Properties predicted by machine learning for known or invented materials.

According to ML-r²SCAN, against HSE06's band edges, Sr on La's site in K2LiLaH12Ir2 in R3m has a deepest defect energy level (above the VBM or below the CBM, whichever is closer) of 1.28 eV.
According to ML-r²SCAN+rVV10, Sr33Sb10Se57 glass (remark: a learned potential made the glass) has an avg. bond length of 2.734 Å.
At the ML-DFT (r2SCAN) level, Ga4Hf3N8 in P-1 shows a total magnetic moment per atom of 0.000 μB per atom.
At the ML-r²SCAN+rVV10 level, a Ba2ZnS3(12-31) slab in P3_2 shows an energy of occupied surface states above the valence band maximum of 0.262 eV.
According to ML-HSE06 + spin-orbit coupling, GaP/GaP on GaAs(001) has a predicted energy gap of the first layer of 1.52 eV.
At the ML-r²SCAN with HSE06 band edges level, an O atom occupying a F lattice site (OF) in SrGaSF in P4/nmm (Δμ at the growth limit of lowest defect ΔHf) (remark: further charges may be stable) shows an E_f(q = -1, EF = E_VBM) of 0.90 eV.
At the ML-DFT (r2SCAN) level, Rh2Ni2Cd in Immm shows a real part of the dielectric function at 633 nm of -13.7.
At the ML-DFT (r2SCAN) level, Ti2TaSi6 in C222 shows an rms Fermi velocity ⟨v_F²⟩^(1/2) of 6.10 ×10⁵ m/s.
At the ML-DFT (r2SCAN) level, C4H6O7Sr in P2_1/m shows a vib. free energy (600 K) of 103 meV per atom.
According to ML-DFT (r2SCAN), Sr2Pt2ZrAl in Ibam has a volume per atom of 25.5 Å³/atom.
At the ML-DFT (r2SCAN) level, SrSiN2 in Cmce shows a vib. free energy (200 K) of 73.2 meV per atom.
At the ML-DFT (r2SCAN) level, Fr2SO3 in P-3 shows a m*_DOS (electrons) of 1.79 mₑ.